Machine-learning estimates for real and hypothetical materials (not calculations):

ML-r2SCAN with HSE06's shift run on amorphous Al0.63Sn0.25Mg0.12O1.56 (remark: a learned potential made the glass; this method failed a lab check) finished: predicted Tauc gap = 3.8 eV
ML-r²SCAN run on DyAg2Al2(111) (P4/nmm) finished: vacuum work function = 4.0 eV
ML-r²SCAN run on Fr2AlTe3 (Cc) finished: predicted VBM–CBM gap = 1.4 eV
ML-r²SCAN run on Ta2Ge7Pd28Se (Imm2) finished: α_V/3 at 300 K = 12 ppm/K